Surrogate-model predictions

According to ML-predicted r2SCAN+rVV10, Im-3m V(100) on P6/mmm NbAu2(10-11) has a W$_{sep}$ of 3.7 J m⁻².
According to ML-predicted r2SCAN+rVV10, Ce(111) on HfO2(101) (tetragonal zirconia structure) (remark: this method failed a lab check: a work of adhesion's change between two substrates) has a W$_{sep}$ of 1.73 J m⁻².
At the ML-predicted r2SCAN+rVV10 level, a film of tetragonal AlInAs$_2$(100) [zincblende (110)] on rhombohedral RbDyS$_2$(10$\bar{1}$4) shows a W$_{sep}$ of 0.73 J m⁻².
According to ML-predicted r2SCAN+rVV10, P63/mmc Ti2GaN(0001) on P-3c1 Mg4Ta2O9(0001) (remark: this method failed a lab check: work of separation) has a W$_{sep}$ of 2.52 J m⁻².
According to ML-predicted r2SCAN+rVV10, Cu(111)/InTaO$_4$($\bar{1}$11) (remark: this method failed a lab check: a work of adhesion's change between two substrates) has a W$_{sep}$ of 1.11 J m⁻².
According to ML-predicted r2SCAN+rVV10, a film of L12 NbIr$_3$(111) on rhombohedral In$_6$WO$_{12}$(0001) (remark: this method failed a lab check: work of separation) has a W$_{sep}$ of 1.85 J m⁻².
At the ML-predicted r2SCAN+rVV10 level, a film of hexagonal Pd$_2$Si(10$\bar{1}$0) on cubic RbCl(110) (remark: this method failed a lab check: work of separation) shows a W$_{sep}$ of 0.57 J m⁻².
At the ML-predicted r2SCAN+rVV10 level, a film of L12 ScRh$_3$(110) on monoclinic Pt$_3$Si(11$\bar{1}$) shows a W$_{sep}$ of 3.83 J m⁻².
At the ML-predicted r2SCAN+rVV10 level, a film of defect chalcopyrite ZnIn$_2$Te$_4$(100) on chalcopyrite MgGeAs$_2$(001) shows a W$_{sep}$ of 1.07 J m⁻².
According to ML-predicted r2SCAN+rVV10, a film of hexagonal TaB$_2$(10$\bar{1}$2) on tetragonal PaAs$_2$(001) has a W$_{sep}$ of 2.34 J m⁻².
At the ML-predicted r2SCAN+rVV10 level, a film of tetragonal MnIr(112) on tetragonal MnPd(101) shows a W$_{sep}$ of 4.35 J m⁻².
At the ML-predicted r2SCAN+rVV10 level, a film of orthorhombic Sr$_3$P$_4$(100) on perovskite SrBiO$_3$(010) shows a W$_{sep}$ of 2.19 J m⁻².
At the ML-predicted r2SCAN+rVV10 level, R-3m Ba3As2O8(0001) on P63/mmc BN(0001) shows a W$_{sep}$ of 0.37 J m⁻².
According to ML-predicted r2SCAN+rVV10, a film of orthorhombic TiGe$_2$(111) on rutile RuO$_2$(110) has a W$_{sep}$ of 2.12 J m⁻².
According to ML-predicted r2SCAN+rVV10, a film of cubic ScPtSb(100) on tetragonal HgCdTe$_2$(001) [zincblende (100)] has a W$_{sep}$ of 1.06 J m⁻².
At the ML-predicted r2SCAN+rVV10 level, a film of hexagonal Ru(0001) on apatite Ca$_5$P$_3$O$_{12}$F(10$\bar{1}$1) (remark: this method failed a lab check: work of separation) shows a W$_{sep}$ of 0.82 J m⁻².
According to ML-predicted r2SCAN+rVV10, a film of bcc Li(110) on rhombohedral CaGa$_2$As$_2$(11$\bar{2}$0) (remark: this method failed a lab check: work of separation) has a W$_{sep}$ of 1.62 J m⁻².
According to ML-predicted r2SCAN+rVV10, a film of tetragonal SnO$_2$(100) on tetragonal Pb$_2$ZrTiO$_6$(100) [perovskite (110)] has a W$_{sep}$ of 2.51 J m⁻².
At the ML-predicted r2SCAN+rVV10 level, Cmcm BaPd(010) on P63/mmc Lu(10-10) shows a W$_{sep}$ of 1.62 J m⁻².
According to ML-predicted r2SCAN+rVV10, a film of CaCu5-type YCo$_5$(0001) on tetragonal Mo$_5$Ge$_3$(110) has a W$_{sep}$ of 4.09 J m⁻².
According to ML-predicted r2SCAN+rVV10, a film of tetragonal TaMoN(001) on tetragonal Ni$_3$P(100) has a W$_{sep}$ of 2.44 J m⁻².
At the ML-predicted r2SCAN+rVV10 level, a film of tetragonal CoSn$_2$(100) on trigonal IrGe$_4$(0001) shows a W$_{sep}$ of 1.94 J m⁻².
At the ML-predicted r2SCAN+rVV10 level, a film of orthorhombic ScSi(111) on fcc Pt(110) shows a W$_{sep}$ of 4.76 J m⁻².
According to ML-predicted r2SCAN+rVV10, a film of α-Ta(110) on cubic La$_2$O$_3$(110) (remark: this method failed a lab check: work of separation) has a W$_{sep}$ of 1.38 J m⁻².